Machine-learning estimates

| Crystal | Symmetry | System | Method | Remark | Result |
|---|---|---|---|---|---|
| CdMgSe (31.25% Cd)/HgMgS (37.5% Hg) interface, pseudomorphic on InP(001) | - | - | ML-HSE06 with spin–orbit coupling | this method failed a lab check | valence band offset (Cd$_{0.3125}$Mg$_{0.6875}$Se relative to Hg$_{0.375}$Mg$_{0.625}$S) 0.15 eV |
| LaSc4Ru5 | P4/mmm | (105) surface | ML-r2SCAN+rVV10 | - | vacuum work function 3.75 eV |